Estimated by a model fitted to DFT

- polar orthorhombic HfO2 (Pca21), Be on Hf's site next to Sr on Hf's site: ML-HSE06 complex binding energy, Be_Hf(0) + Sr_Hf(0) → Be_Hf–Sr_Hf(0) 2.13 eV